Output of a DFT surrogate

Calculations on the N(Te) defect in Ag2CdSiTeSe3 (Cm) (under the most favorable growth conditions for the defect) with ML-r2SCAN+rVV10 with HSE06 band edges (remark: further charges may be stable) yield a formation energy with Fermi level in mid gap of 2.90 eV. Calculations on the (001) surface of rubidium hexafluorotantalate (RbTaF6) (C2/c) with ML-r2SCAN meta-GGA yield an adsorption energy of Cl by r2SCAN of 1.70 eV.